Q: What does ML-r2SCAN+rVV10 give for Al2AgSbS6 (space group P21) (at 300 K)?
A: The ω at 90% κph accumulation is 105 1/cm.

Task: estimate the ML-r2SCAN+rVV10 result for Sr3AsP (space group C2/c, #15) (300 K).
Answer: ω at 90% κph accumulation 122 1/cm

Q: What does ML-r2SCAN give for HgAs2O4 (space group P42/mbc) (at 300 K)?
A: The ω at 90% κph accumulation is 432 1/cm.

Q: What does ML-r2SCAN+rVV10 give for Y3AgSnSe7 (space group P63, #173) (300 K)?
A: The ω at 90% κph accumulation is 98 1/cm.